| crystal | space group | method | effective mass of holes [m₀] |
|---|---|---|---|
| MgB26 | P-4n2 | ML-hybrid DFT (HSE06) | 0.8 |
| Mg4Cd2Sn2GeS12 | Pnma | ML-r2SCAN+rVV10 | 2.1 |
| C10H14CrN2NaO8 | C2/c | ML-r2SCAN+rVV10 | 20 |
| Rb4Mn3O8 | R32 | ML-r2SCAN+U | 20 |
| Rb2CsYF6 | Fm-3m | ML-DFT (r2SCAN) | 5 |
| Pr9V4Ag3O25 | Cmcm | ML-DFT (r2SCAN) | 9 |
| Ra2MgPuO6 | Fm-3m | ML-r2SCAN+U | 7 |
| NiSnF6 | P-1 | ML-r2SCAN+U+rVV10 | 11 |
| Cs9Na9Mg3Tc2Br32 | P21/m | ML-r2SCAN+rVV10 | 8 |
| ordered Na0.5Li0.5SnF3 | P-1 | ML-r2SCAN+rVV10 | 2.5 |
| Ag4La3InO8 | R-3m | ML-DFT (r2SCAN) | 2.1 |
| Zn2Sb3I | C2/c | ML-r2SCAN+rVV10 | 0.5 |
| Tl2ZnIn2Cl6 | C2/m | ML-r2SCAN+rVV10 | 1.0 |
| CsNdCdTe3 | Cmcm | ML-DFT (r2SCAN) | 0.5 |
| C8H2O4F4·2H2O | P21/c | ML-r2SCAN+rVV10 | 7 |
| Rb3TaO2Se2 | Fmm2 | ML-r2SCAN+rVV10 | 2.0 |